# Properties predicted by machine learning for materials that may not exist

- Zr2TiGa2 (space group P4/mbm): ML-r2SCAN sunlight absorbed by an opaque piece 48.0 %
- Y7ScO12 (space group C2/c, No. 15): ML-r2SCAN elastic constant (C33) 239 GPa
- Bi2Sb2TeSe5 (space group P-1, No. 2), (10-2)-oriented surface, from the bulk band edges: ML-HSE06 electron affinity 4.31 eV
- Ca2MgPd4Ge3 (space group P-4m2, No. 115): ML-r2SCAN mean interband ε2 from 800 to 2500 nm 35.7